ML-r2SCAN+rVV10 predicts that bismuth-germanium-silicon-antimony glass (45 at.% Bi, 12 at.% Ge, 37 at.% Si and 6 at.% Sb) (remark: a learned potential made the glass) has an average CN of 4.6.
ML-r2SCAN+rVV10 predicts that amorphous P16Se64La20 (remark: a learned potential made the glass) has an average CN of 3.7.
ML-r2SCAN+rVV10 gives Si:H glass (24 at.% H, mass density 2.140 g cm⁻³) (remark: a learned potential made the glass; the potential biases the coordination) an average CN of 4.0.
ML-r2SCAN+rVV10 predicts that aluminum-cobalt-nitrogen-hydrogen glass (56 at.% Al, 14 at.% Co, 28 at.% N and 2 at.% H, mass density 2.811 g cm⁻³) (remark: a learned potential made the glass; the potential biases the coordination) has an average CN of 5.4.